Estimates for ideal, clean interfaces

At the ML-estimated r2SCAN+rVV10 level, P63/mmc NiSb(10-10) on R-3m Ba2NF(10-14) (remark: this method failed a lab check: work of separation) shows an ideal work of separation of 1.3 J/m2.